AsCdCl$_{3}$Zn$_{2}$ in #1 was studied in ML-r2SCAN+rVV10, where its electron effective mass equals 0.29 m_e.

Within ML-r2SCAN meta-GGA, Dy$_{4}$GeS$_{7}$ in #12 is found to have an electron effective mass of 0.46 m_e.